Learned estimates of DFT results for materials that may not exist (not simulated directly)

ML-r2SCAN+rVV10 predicts that rubidium tetraphenylborate (space group I-42m) has a mean electron effective mass of 3.4 m_e.

ML-r2SCAN+rVV10 predicts that triniobium octachloride (space group P-3m1) has a mean electron effective mass of 7.7 m_e.

ML-r2SCAN+rVV10 gives PaS2Cl2 (space group I4/m) a mean electron effective mass of 16.3 m_e.

ML-DFT-r2SCAN predicts that SrIn2O4 (space group P21/m) has a mean electron effective mass of 0.31 m_e.

ML-DFT-r2SCAN predicts that CdSc2SeS3 (space group Fd-3m) has a mean electron effective mass of 0.31 m_e.

ML-r2SCAN+U gives Ag4Tl2UBr15F2 (space group Pnma) a mean electron effective mass of 6.7 m_e.

ML-r2SCAN, over all directions gives CaBe14CdGe16N32 (space group P-1) a mean electron effective mass of 0.33 m_e.

ML-DFT-r2SCAN gives BiTeO3F (space group P21/m) a mean electron effective mass of 1.08 m_e.

ML-DFT-r2SCAN gives Ag4Y4Sr3GeS12 (space group C2/m) a mean electron effective mass of 0.70 m_e.

ML-r2SCAN+rVV10 predicts that CsKAgP (cesium potassium silver phosphide) (space group P-1) has a mean electron effective mass of 0.40 m_e.

ML-r2SCAN+rVV10 gives C5H5BClNO2 (space group P21/c) a mean electron effective mass of 5.9 m_e.

ML-DFT-r2SCAN predicts that Rh4KCs3Se8O32 (space group P21/m) has a mean electron effective mass of 4.0 m_e.

ML-r2SCAN+rVV10 predicts that Li2LaCeS4 (space group P2/m) has a mean electron effective mass of 0.83 m_e.

ML-r2SCAN+rVV10 predicts that Ge20H16Cl2O8 (space group P-1) has a mean electron effective mass of 1.25 m_e.

ML-r2SCAN+rVV10, without spin-orbit coupling, over all directions gives AuAlS (space group Pca21) a mean electron effective mass of 0.30 m_e.

ML-r2SCAN+U predicts that WV4Ta2Ti3O20 (space group Cmmm) has a mean electron effective mass of 2.9 m_e.